ML estimates for possibly hypothetical materials (not simulated directly):

With ML-HSE06 hybrid DFT, we obtain for the (1 0 1̄) surface of InOF (indium oxide fluoride) (space group P2₁/c) (from the bulk band edges) an E_vac − E_VBM of 8.21 eV.
With ML-r2SCAN meta-GGA, we obtain for the rubidium samarium gallium hydride RbSmGaH₇ (space group P1̄) a formation energy from the elements of -0.35 eV/atom.
Calculations on Rb2InSb2 (space group Cmcm) with ML-HSE06 hybrid DFT yield a high-frequency relative permittivity of 7.80.
Calculations on Zr(H₂GeO₄)(GeO₄)·2H₂O (space group P2₁) with ML-r2SCAN+rVV10 yield an average electron effective mass of 0.76 m₀.
Calculations on Ca on Cr's site in Ca3CrN4 (space group Pmn21) with ML-r2SCAN with HSE06 band edges (remark: further charges may be stable) yield a donor level (+/0) above E_v of 1.25 eV.
Calculations on Pt₃Te₄ on a Ga₂AsSb(001) substrate with ML-r2SCAN meta-GGA yield an interfacial energy of 0.39 J m⁻².
With ML-r2SCAN with HSE06's shift, we obtain for amorphous Te73Nb17Al10 oxide (remark: a learned potential made the glass; this method failed a lab check) a predicted Tauc gap energy E_T of 3.64 eV.
Calculations on Mg_Ni in MgNiGe₃O₈ (space group R3̄m) (under the most favorable growth conditions for the defect) with ML-r2SCAN with HSE06 band edges (remark: further charges may be stable) yield a defect formation energy with E_F halfway between the VBM and CBM of 0.16 eV.
Calculations on v_Sb[0] in AgSbS₃ (space group P2₁) (Sb-rich growth conditions) with ML-r2SCAN+rVV10 yield an energy of formation of 1.57 eV.
With ML-r2SCAN meta-GGA, we obtain for intermetallic Ti₅VZn₃ (space group P31m) a bulk modulus B_0 of 115 GPa.
Calculations on the calcium strontium plutonium oxide Ca₂SrPuO₆ (space group R3) with ML-r2SCAN meta-GGA yield a predicted band gap of 1.00 eV.
With ML-r2SCAN+rVV10, we obtain for CuPd(110) on ZnAl2O4(001) (spinel structure) (remark: this method failed a lab check) an interface separation energy of 1.09 J m⁻².
With ML-r2SCAN meta-GGA, we obtain for the platinum gallium telluride PtGaTe₂ (space group P6₃/mmc) a free-carrier plasma frequency of 4.06 eV.
Calculations on glassy Zr₀.₄₇Ta₀.₃₁H₀.₂₂ (2.020 g/cc) with ML-r2SCAN meta-GGA (remark: a learned potential made the glass) yield a static dielectric constant ε_0 of 16.9.
With ML-r2SCAN+rVV10 with HSE06 band edges, we obtain for P42/mbc PdSe(100) on Ibam Na3AgO2(110) a barrier height for holes going from PdSe to Na₃AgO₂ of -0.20 eV.
Calculations on intermetallic Ca₃ScAl₈ (space group R3m) with ML-r2SCAN meta-GGA yield a free-carrier plasma frequency of 4.69 eV.